Source of all values: a machine-learned model estimating the named method's output, not calculations or measurements. Some random noise has been added.

System: a single Mo interstitial bound to a vacancy whose nearest neighbours include two P in Si; functional: surrogate HSE06; interstitial trapping energy (energy before capture minus energy after, neutral charge states throughout): about 2.81 eV.
Note on the vacancy-dopant cluster S4V in germanium with the B_i defect attached (remark: all defects neutral): interstitial-to-cluster binding energy with surrogate HSE06 is 3.8 eV.
The surrogate r2SCAN+rVV10 number for the relaxed separation energy per unit area of W(110) on Ta-ended TaN(10-12) (tungsten carbide structure) with an amount of Mn equivalent to 0.83 ML between them (remark: this method has passed no lab check, and failed one on pairs that react) is 6.24 J/m2.
Method: surrogate r2SCAN+rVV10; property: relaxed adhesion energy (work per area to split the interface, minimized over which surface keeps the impurity); structure: an overlayer of Cu(111) on C40-type TaSi2(0001) with 10.2 O atoms per square nanometre at the buried interface (remark: this method has passed no lab check, and failed one on pairs that react); value: about 0.90 J/m².
Note that the surrogate HSE06 association energy (energy released on pairing, with all species neutral) for AlN with a single Te atom replacing N sitting right next to Ru on the Al sublattice is 2.3 eV.
The association energy (energy released on pairing, with all species neutral) for an extra Fe atom between lattice sites with interstitial Ti as its nearest neighbour in germanium, according to surrogate HSE06, is 1.8 eV.
With exchange and correlation described by surrogate HSE06, the defect-pair binding energy for the Se-on-O substitution and substitutional N on the O site side by side in fluorite CeO2 (remark: all defects neutral) is 0.0 eV.
